Machine-learning estimates, not calculations

{"formula": "Fm-3m HoAs(100) on top of R-3m CuRhO2(11-20)", "xc": "ML-predicted r²SCAN+rVV10", "remark": "this method failed a lab check: work of separation", "work of separation [J/m²]": 2.1}
{"formula": "I4_1md TaP(001) on top of P-3m1 Mg3Sb2(0001)", "xc": "ML-predicted r²SCAN+rVV10", "remark": "this method failed a lab check: work of separation", "work of separation [J/m²]": 2.5}
{"formula": "Pa-3 PdSb2(110) on top of Cmcm YBO3(100)", "xc": "ML-predicted r²SCAN+rVV10", "remark": "this method failed a lab check: work of separation", "work of separation [J/m²]": 0.9}
{"formula": "P-42_1c Pd4Se(100) on top of I4_1/amd TiO2(112)", "xc": "ML-predicted r²SCAN+rVV10", "remark": "this method failed a lab check: work of separation", "work of separation [J/m²]": 1.2}
{"formula": "Fm-3m AcH2(111) on top of Fm-3m DyH2(111)", "xc": "ML-predicted r²SCAN+rVV10", "work of separation [J/m²]": 0.9}
{"formula": "P6_3/mmc Li3As(0001) on top of P2_1/c TaON(100)", "xc": "ML-predicted r²SCAN+rVV10", "work of separation [J/m²]": 1.1}
{"formula": "P2_13 RhSi(100) on top of P-3m1 SiTe2(10-10)", "xc": "ML-predicted r²SCAN+rVV10", "work of separation [J/m²]": 1.2}
{"formula": "I4/mmm In(101) on P63/mmc V2GaC(0001)", "xc": "ML-predicted r²SCAN+rVV10", "work of separation [J/m²]": 3}